{"formula": "Ca2Hf3O8", "sg": "#12", "case": "(0 0 1) surface plane, from the bulk band edges", "xc": "ML-HSE", "ionization energy [eV]": 7.25}
{"formula": "β-NaFeO2-type lithium indium disulfide", "case": "(1 0 0) surface plane, from the bulk band edges", "xc": "ML-r²SCAN", "ionization energy [eV]": 6.75}
{"formula": "F6Ga2Ni", "sg": "#15", "case": "(0 0 1) surface plane, from the bulk band edges", "xc": "ML-HSE", "ionization energy [eV]": 8.31}
{"formula": "Cs2SSe6SiV2", "sg": "#164", "case": "(0001) surface plane, from the bulk band edges", "xc": "ML-HSE", "ionization energy [eV]": 4.47}
{"formula": "F6IrMg", "sg": "#163", "case": "(10-10) surface plane, from the bulk band edges", "xc": "ML-HSE", "ionization energy [eV]": 9.04}
{"formula": "AuP2", "sg": "#14", "case": "(0 0 1) surface plane, from the bulk band edges", "xc": "ML-r²SCAN", "ionization energy [eV]": 5.02}
{"formula": "O9TmV3", "sg": "#14", "case": "(0 0 1) surface plane, from the bulk band edges", "xc": "ML-HSE", "remark": "4f levels left out", "ionization energy [eV]": 9.09}
{"formula": "Ca11GaSb9", "sg": "#45", "case": "(1 0 0) surface plane, from the bulk band edges", "xc": "ML-HSE", "ionization energy [eV]": 4.13}
{"formula": "B2H4Li2O8", "sg": "#14", "case": "(0 0 1) surface plane, from the bulk band edges", "xc": "ML-r2SCAN+U", "ionization energy [eV]": 6.71}
{"formula": "CrTiSbO6", "sg": "Cmm2", "case": "(150) surface, from the bulk band edges", "xc": "ML-r2SCAN+U", "ionization energy [eV]": 7.14}
{"formula": "KBaYWO6", "sg": "P42/mmc", "case": "(102) surface, from the bulk band edges", "xc": "ML-HSE", "ionization energy [eV]": 6.55}
{"formula": "C4H2CsN3O4", "sg": "#14", "case": "(0 0 1) surface plane, from the bulk band edges", "xc": "ML-HSE", "ionization energy [eV]": 6.97}
{"formula": "Al2As3Ga", "sg": "#9", "case": "(0 1 0) surface plane, from the bulk band edges", "xc": "ML-HSE", "ionization energy [eV]": 5.65}
{"formula": "Al2Cr2S8Si", "sg": "#40", "case": "(1 1 0) surface plane, from the bulk band edges", "xc": "ML-r2SCAN+rVV10", "ionization energy [eV]": 6.41}
{"formula": "Fe2Nb4O14Ra", "sg": "#2", "case": "(0 0 1) surface plane, from the bulk band edges", "xc": "ML-HSE", "ionization energy [eV]": 8.23}
{"formula": "AcKO4Sn", "sg": "#107", "case": "(1 0 0) surface plane, from the bulk band edges", "xc": "ML-r²SCAN", "ionization energy [eV]": 4.74}